Estimates for ideal, clean interfaces

Calculations on PrBr3(10-11) deposited on BaO(100) with estimated r2SCAN+rVV10 yield an interface separation energy of 0.26 J/m2.
With estimated r2SCAN+rVV10, we obtain for F-43m CuI(110) on P63mc CdSe(11-20) an interface separation energy of 0.24 J/m2.
Calculations on TiB2(10-11) deposited on SrAg5(10-10) with estimated r2SCAN+rVV10 yield an interface separation energy of 1.97 J/m2.
With estimated r2SCAN+rVV10, we obtain for Fd-3m YRh2(110) on Pm-3m Sc3InN(110) an interface separation energy of 3.22 J/m2.
Calculations on NbIr3(110) deposited on CuBSe2(101) with estimated r2SCAN+rVV10 (remark: this method failed a lab check: work of separation) yield an interface separation energy of 2.81 J/m2.
Calculations on Sr(10-11) deposited on Ni5Ge3(110) with estimated r2SCAN+rVV10 yield an interface separation energy of 2.14 J/m2.
Calculations on Pm-3m RuAl(110) on I-42d CdSnP2(110) with estimated r2SCAN+rVV10 (remark: this method failed a lab check: work of separation) yield an interface separation energy of 2.51 J/m2.
Calculations on OsAl2(001) deposited on MgTe2(100) with estimated r2SCAN+rVV10 yield an interface separation energy of 1.34 J/m2.
With estimated r2SCAN+rVV10, we obtain for TiSi2(021) (Cmcm) deposited on AlP(110) (remark: this method failed a lab check: work of separation) an interface separation energy of 1.39 J/m2.
With estimated r2SCAN+rVV10, we obtain for TaB2(10-11) deposited on Nd(0001) an interface separation energy of 2.89 J/m2.
With estimated r2SCAN+rVV10, we obtain for P63/mmc C(0001) on Im-3m Na(111) an interface separation energy of 0.59 J/m2.
With estimated r2SCAN+rVV10, we obtain for SrTl(111) deposited on TiN(100) an interface separation energy of 1.01 J/m2.